A fitted model's guesses for possibly hypothetical materials:

[ML-HSE06] PbBPO4 (space group Pmm2): high-frequency dielectric constant = 3.62